Compound & Method & Areal energy density of the interface [J/m^2] \\
\hline
Ti$_{3}$SiC$_{2}$ on an InAlP$_{2}$(001) substrate & ML-r²SCAN & -0.96 \\
Hf3Rh5 on SiGe(110) & ML-r²SCAN & 0.33 \\
PdSn on AlN(10-10) & ML-r²SCAN & 2.32 \\
ZrZn$_{2}$ on an AlGaSb$_{2}$(110) substrate & ML-r²SCAN & 0.56 \\
NbGa3 on BeTe(110) & ML-r²SCAN & 1.20 \\
TaNi$_{2}$ on a CdTe(110) substrate & ML-r²SCAN & 1.22 \\
Rh$_{2}$Sn on a GaN(000$\bar{1}$) substrate & ML-r²SCAN & 1.50 \\
NbIr$_{3}$ on a c-BN(110) substrate & ML-r²SCAN & 4.18 \\
YSb on AlGaN2(0001) & ML-r²SCAN & 0.80 \\
RhTe on an α-Ga$_{2}$O$_{3}$(0001) substrate & ML-r²SCAN & 1.23 \\
VB on a ZnTe(001) substrate & ML-r²SCAN & 2.40 \\
K on GaAs(110) & ML-r²SCAN & -0.24 \\
W$_{2}$B on a SiGe(110) substrate & ML-r²SCAN & 1.70 \\
ScNi$_{2}$Ga on a GaP(110) substrate & ML-r²SCAN & 0.13 \\
NbSi2 on InAs(001) & ML-r²SCAN & 1.47 \\
TaIr on a SiGe(110) substrate & ML-r²SCAN & 0.70 \\
Nb4N5 on InGaAs2(110) & ML-r²SCAN & 1.66 \\
TaIr on an AlGaAs$_{2}$(110) substrate & ML-r²SCAN & 1.15 \\
MoNi$_{4}$ on a 6H-SiC(000$\bar{1}$) substrate & ML-r²SCAN & 1.24 \\
Ti$_{2}$Ga$_{3}$ on a ZnO(10$\bar{1}$0) substrate & ML-r²SCAN & -0.33 \\
HfGa3 on InAlP2(001) & ML-r²SCAN & 0.59 \\
Hf$_{5}$Si$_{3}$ on a BAs(001) substrate & ML-r²SCAN & 0.84 \\
Au$_{2}$Si on an InAs(001) substrate & ML-r²SCAN & 0.45 \\
NbB on an InP(001) substrate & ML-r²SCAN & 1.07 \\
Pd$_{2}$B on an AlAs(001) substrate & ML-r²SCAN & 0.57 \\
ZrGe2 on β-Ga2O3(010) & ML-r²SCAN & -0.33 \\
Rh on an InAlAs$_{2}$(001) substrate & ML-r²SCAN & -0.13 \\
PtBi2 on AlGaSb2(110) & ML-r²SCAN & 0.55 \\
Ta$_{3}$B$_{4}$ on a Si(001) substrate, with segregated Pt & ML-r²SCAN & 1.28 \\
Ti on 4H-SiC(000-1) & ML-r²SCAN & -1.45 \\
NiGe on an InAlP$_{2}$(001) substrate & ML-r²SCAN & 1.00 \\
YSb on a Ga$_{2}$AsP(001) substrate & ML-r²SCAN & 0.36 \\